# Properties predicted by machine learning for possibly hypothetical materials

## IrO$_{2}$ (110) (rutile structure) covered by NiAl (110)
ML-r²SCAN+rVV10 results
remark: this method failed a lab check
work of separation: 2.91 J/m²

## ReB$_{2}$ (10$\bar{1}$0) (rhenium diboride structure) covered by Rh (001)
ML-r²SCAN+rVV10 results
remark: this method failed a lab check
work of separation: 5.51 J/m²

## TaN (001) (rock salt structure) covered by Pb (111)
ML-r²SCAN+rVV10 results
remark: this method failed a lab check
work of separation: 1.30 J/m²

## SiC (10$\bar{1}$0) (4H structure) covered by Ga (010)
ML-r²SCAN+rVV10 results
remark: this method failed a lab check
work of separation: 2.69 J/m²

## Be(0001) on WSi2(001) (molybdenum disilicide structure)
ML-r²SCAN+rVV10 results
remark: this method failed a lab check
work of separation: 2.81 J/m²

## SnO$_{2}$ (101) (rutile structure) covered by Co (0001)
ML-r²SCAN+rVV10 results
remark: this method failed a lab check
work of separation: 2.31 J/m²

## Zr-terminated Zr$_{2}$SnC (0001) (211 MAX structure) covered by Cu (001)
ML-r²SCAN+rVV10 results
remark: this method failed a lab check
work of separation: 3.94 J/m²

## AlF$_{3}$ (01$\bar{1}$2) (rhombohedral trifluoride structure) covered by Hf (0001)
ML-r²SCAN+rVV10 results
remark: this method failed a lab check
work of separation: 1.25 J/m²

## IrSi (011) (MnP structure) covered by Ag (001)
ML-r²SCAN+rVV10 results
remark: this method failed a lab check
work of separation: 2.30 J/m²

## Na(110) on MoO2(010) (tugarinovite structure)
ML-r²SCAN+rVV10 results
remark: this method failed a lab check
work of separation: 1.45 J/m²

## Ti-terminated PbTiO$_{3}$ (100) (tetragonal perovskite structure) covered by Zn (0001)
ML-r²SCAN+rVV10 results
remark: this method failed a lab check
work of separation: 0.71 J/m²

## TiN(001) on Na2O(111) (antifluorite structure)
ML-r²SCAN+rVV10 results
remark: this method failed a lab check
work of separation: 0.62 J/m²

## S-terminated Ti$_{2}$SC (0001) (211 MAX structure) covered by Re (0001)
ML-r²SCAN+rVV10 results
remark: this method failed a lab check
work of separation: 2.68 J/m²

## YVO$_{4}$ (110) (zircon structure) covered by CuPd (110)
ML-r²SCAN+rVV10 results
remark: this method failed a lab check
work of separation: 0.86 J/m²

## PdCoO$_{2}$ (01$\bar{1}$1) (delafossite structure) covered by Pb (001)
ML-r²SCAN+rVV10 results
remark: this method failed a lab check
work of separation: 1.53 J/m²

## Pb(111) on LaAlO3(10−10) (rhombohedral perovskite structure)
ML-r²SCAN+rVV10 results
remark: this method failed a lab check
work of separation: 0.47 J/m²